# Output of a DFT surrogate for materials that may not exist (not first-principles results)

ML-r²SCAN run on (10-11) LaCr6S8 surface [R-3, no. 148] finished: work function = 4.12 eV
ML-r²SCAN run on TmAu2In [Fm-3m], (210) surface finished: work function = 3.99 eV